formula & theory & result \\
\hline
cubic PbSe(111) on a tetragonal TeO2(100) substrate & ML-r2SCAN+rVV10 with HSE06 band edges & valence band lineup (PbSe measured from TeO2) 2.7 eV \\
Pnma GeSe(001) on R3c BiAlO3(11-20) & ML-r2SCAN+rVV10 with HSE06 band edges & valence band lineup (GeSe measured from BiAlO3) 2.5 eV \\
P3121 BaZnO2(01-12) on F-43m BeSe(100) & ML-r2SCAN+rVV10 with HSE06 band edges & valence band lineup (BaZnO2 measured from BeSe) -1.6 eV \\
tetragonal Ba2ZnN2(101) on an orthorhombic PbBr2(001) substrate & ML-r2SCAN+rVV10 with HSE06 band edges & valence band lineup (Ba2ZnN2 measured from PbBr2) 2.3 eV \\